## Ba3Pd4Ga7 in C2/m, #12
ML-DFT (r2SCAN) results
Q_LSP (−ε′/ε″) at 633 nm: 0.5

## SrYAu2P2 in P-3m1, #164
ML-DFT (r2SCAN) results
Q_LSP (−ε′/ε″) at 633 nm: 0.0